{"formula": "Sr3Ni6V2O8(AsO4)4", "sg": "P1", "xc": "ML-r²SCAN+U", "elastic tensor component C11 [GPa]": 163}
{"formula": "Hf12Ti17Mn3Al3N36", "sg": "R-3m", "xc": "ML-DFT (r2SCAN)", "lateral contraction ratio ν": 0.238}
{"formula": "BaAu2Ge", "sg": "Pnma", "xc": "ML-DFT (r2SCAN)", "maximum Drude plasma frequency [eV]": 3.06}
{"formula": "BiO2Gd", "sg": "R3m", "xc": "ML-r²SCAN+rVV10", "longitudinal acoustic velocity [km s⁻¹]": 3.92}